Approximate values: calculated results with some random noise added.

Property: lowest energy found relative to the nearest pair (charge +2, 4.7 Å apart); system: O on As's site next to Si on Ga's site in zinc-blende GaAs (F-43m); approximate r2SCAN value: about 0.2 eV.
Applied to a complex of a gallium atom occupying a zinc lattice site and the oxygen vacancy in wurtzite zinc oxide, approximate r2SCAN gives the lowest energy found relative to the nearest pair (charge +3, 4.57 Å apart) as about -0.41 eV.
The approximate r2SCAN functional places the lowest energy found relative to the nearest pair (charge -1, 3.74 Å apart) for a complex of a beryllium atom occupying a gallium lattice site and a phosphorus atom occupying a nitrogen lattice site in wurtzite gallium nitride (P6_3mc) (remark: Be_Ga–P_N can rearrange into a lower defect) at 0.38 eV.
In the approximate r2SCAN description of a complex of an aluminum atom occupying a zirconium lattice site and a nitrogen atom occupying an oxygen lattice site in ordered Hf0.5Zr0.5O2 (Pc, alloy with ordered site occupancy), the lowest energy found relative to the nearest pair (charge -2, 4.43 Å apart) is about -0.23 eV.
Based on approximate r2SCAN, the lowest energy found relative to the nearest pair (charge +2, 4.17 Å apart) for a complex of a fluorine atom occupying an oxygen lattice site and a zirconium atom occupying a scandium lattice site in cubic scandium oxide (Ia-3) is estimated at about -0.30 eV.
What does approximate r2SCAN give for the lowest energy found relative to the nearest pair (charge -2, 4.52 Å apart) of a complex of a substitutional gallium dopant and a substitutional indium dopant in diamond cubic silicon? -0.4 eV.
Here the lowest energy found relative to the nearest pair (charge +1, 3.26 Å apart) for a complex of a fluorine atom occupying an oxygen lattice site and a zirconium atom occupying a hafnium lattice site in polar orthorhombic hafnium oxide (Pca2_1) is given by approximate r2SCAN as -0.18 eV.
For the lowest energy found relative to the nearest pair (charge +2, 4.35 Å apart) for a complex of a nitrogen atom occupying a carbon lattice site and a phosphorus atom occupying a carbon lattice site in 4H-silicon carbide, the approximate r2SCAN value is 0.0 eV.
When a complex of a magnesium atom occupying a zirconium lattice site and a nitrogen atom occupying an oxygen lattice site in monoclinic zirconia (P2_1/c) is treated with approximate r2SCAN, the lowest energy found relative to the nearest pair (charge -3, 4.47 Å apart) is about -0.2 eV.
Applied to a complex of a fluorine atom occupying an oxygen lattice site and the hafnium vacancy in hafnon (hafnium silicate), approximate r2SCAN gives the lowest energy found relative to the nearest pair (charge -3, 4.24 Å apart) as 1.00 eV.
Within the approximate r2SCAN approximation, the lowest energy found relative to the nearest pair (charge 0, 3.55 Å apart) for a complex of a carbon atom occupying an oxygen lattice site and a tungsten atom occupying a hafnium lattice site in ordered Hf0.5Zr0.5O2 (Pc, alloy with ordered site occupancy) takes the value about 3.11 eV.
The lowest energy found relative to the nearest pair (charge +1, 3.57 Å apart) obtained with approximate r2SCAN for F on O's site next to Ti on Hf's site in monoclinic HfO2 (P21/c) is about 0.28 eV.
Result for a complex of a fluorine atom occupying an oxygen lattice site and a zirconium atom occupying a hafnium lattice site in polar orthorhombic hafnium oxide (Pca2_1), approximate r2SCAN level, lowest energy found relative to the nearest pair (charge +1, 3.26 Å apart): about -0.22 eV.
Here the lowest energy found relative to the nearest pair (charge +2, 5.91 Å apart) for O on P's site next to O on P's site in zinc-blende InP (F-43m) is given by approximate r2SCAN as -0.2 eV.
According to approximate r2SCAN, the lowest energy found relative to the nearest pair (charge -3, 5.09 Å apart) for a complex of a beryllium atom occupying a gallium lattice site and antisite gallium on the antimony sublattice in zinc-blende gallium antimonide equals -0.65 eV.
